crystal & functional & remark & result \\
\hline
4H-SiC with an amorphous Lu$_{0.8}$B$_{0.2}$O$_{1.5}$ overlayer & ML-r2SCAN with hybrid band edges & a learned potential made the glass; this method failed a lab check & conduction-band offset ΔE$_c$ (Lu$_{0.8}$B$_{0.2}$O$_{1.5}$ minus 4H-SiC) 0.50 eV \\
amorphous Ta0.7La0.3O2.2 on 4H-SiC & ML-r2SCAN with hybrid band edges & a learned potential made the glass; this method failed a lab check & conduction-band offset ΔE$_c$ (Ta$_{0.7}$La$_{0.3}$O$_{2.2}$ minus 4H-SiC) 0.39 eV \\
InGaAs$_2$ with an amorphous yttrium iridate overlayer & ML-r2SCAN with hybrid band edges & a learned potential made the glass; this method failed a lab check & conduction-band offset ΔE$_c$ (Y$_2$Ir$_2$O$_7$ minus InGaAs$_2$) 1.93 eV \\
gallium nitride with an amorphous Nb$_{0.7}$Sn$_{0.3}$O$_{2.35}$ overlayer & ML-r2SCAN with hybrid band edges & a learned potential made the glass; this method failed a lab check & conduction-band offset ΔE$_c$ (Nb$_{0.7}$Sn$_{0.3}$O$_{2.35}$ minus GaN) 0.57 eV \\
amorphous Ti0.7Hf0.3O2 on GaN & ML-r2SCAN with hybrid band edges & a learned potential made the glass; this method failed a lab check & conduction-band offset ΔE$_c$ (Ti$_{0.7}$Hf$_{0.3}$O$_2$ minus GaN) 0.81 eV \\
silicon with an amorphous B$_{0.7}$Ga$_{0.3}$O$_{1.5}$ overlayer & ML-r2SCAN with hybrid band edges & a learned potential made the glass; this method failed a lab check & conduction-band offset ΔE$_c$ (B$_{0.7}$Ga$_{0.3}$O$_{1.5}$ minus Si) 1.81 eV \\
InGaAs$_2$ with an amorphous Al$_{0.6}$Si$_{0.4}$O$_{1.7}$ overlayer & ML-r2SCAN with hybrid band edges & a learned potential made the glass; this method failed a lab check & conduction-band offset ΔE$_c$ (Al$_{0.6}$Si$_{0.4}$O$_{1.7}$ minus InGaAs$_2$) 3.92 eV \\
single-layer molybdenum disulfide with an amorphous Al$_{0.6}$Pr$_{0.4}$O$_{1.5}$ overlayer & ML-r2SCAN with hybrid band edges & a learned potential made the glass; this method failed a lab check; 4f levels left out & conduction-band offset ΔE$_c$ (Al$_{0.6}$Pr$_{0.4}$O$_{1.5}$ minus MoS$_2$) 3.18 eV \\